Estimated by a model fitted to DFT

With ML-predicted HSE06, we obtain for Mg substituting for Si next to a P_O substitution in alpha-quartz SiO2 (remark: shallow levels aren't counted) a 0/-1 thermodynamic level (from VBM) of 4.3 eV.
With ML-predicted HSE06, we obtain for C at a site normally held by O in the first coordination shell of one Cl atom in an interstitial position in baddeleyite (ZrO2) (remark: shallow levels aren't counted) a transition level above valence band (+6/+5) of 1.77 eV.
With ML-predicted HSE06, we obtain for Ag on Hf's site next to Nb on Hf's site in monoclinic HfO2 (remark: shallow levels aren't counted) a thermodynamic 0/-1 level above the valence band of 1.47 eV.
Calculations on a vacancy left by a missing Al atom as a nearest neighbour of a vacancy left by a missing Al atom in wurtzite AlN in P63mc with estimated HSE06 (remark: shallow levels aren't counted) yield a transition level for -2/-3 relative to the VBM of 3.07 eV.